Neural-network predictions for materials that may not exist

Calculations on MgZr₃Al₂ [No. 164] with ML-r²SCAN yield a modulus of elasticity in shear of 53 GPa.
Calculations on a neutral vacancy on the Mg sublattice in Mg₂Ni₅Ga [No. 82] (Mg-rich conditions) with ML-r²SCAN yield an E_f of 1.97 eV.
With ML-r²SCAN with HSE06 band edges, we obtain for Nb substituting for Zr in Zr₃N₄ [No. 166] (remark: further charges may be stable) a (0/-) level relative to the valence band maximum of 2.19 eV.
With ML-r²SCAN, we obtain for the (001) face of SrAuSn₃ [No. 107] a r2SCAN-calculated oxygen adsorption energy ΔE_O of -0.20 eV.